Crystal  Space group  System  Functional  Remark  Result
Cr<sub>2</sub>Sb<sub>2</sub>O<sub>11</sub>  R-3m, no. 166  Sb interstitial migration, ion charge: 3, path: the easiest  ML-r2SCAN+U on a learned potential's paths  -  migration energy ΔE<sub>m</sub> 1.39 eV
Dy4Ir3Rh  Pmmm  -  ML-r2SCAN, quasi-harmonic to first order  -  r²SCAN orientation-averaged coefficient of linear thermal expansion at 300 K 9.0 ×10⁻⁶ K⁻¹
amorphous Ti84Si16 oxide  -  -  ML-r2SCAN+rVV10  a learned potential made the glass  formation energy E<sub>f</sub> -3.23 eV atom⁻¹
film of PtSn on gallium antimonide (110)  -  -  ML-DFT (r2SCAN)  -  areal energy density of the interface 0.48 J/m²
CuTa<sub>3</sub>Te<sub>2</sub>I<sub>3</sub>Cl<sub>5</sub>  P3m1, no. 156  -  ML-r2SCAN+rVV10  -  electron band mass 1.81 m₀
V3Ge  Pm-3n  (211) surface  ML-DFT (r2SCAN)  -  surface energy 2.35 J/m²
AlIn<sub>7</sub>Li<sub>4</sub>Ge<sub>4</sub>Sb<sub>4</sub>(0001) surface  P3m1, no. 156  -  ML-r2SCAN+rVV10  -  surface energy 0.54 J/m²
HfMgN<sub>2</sub>  P1, no. 1  -  ML-DFT-LDA  -  bulk elastic modulus 200 GPa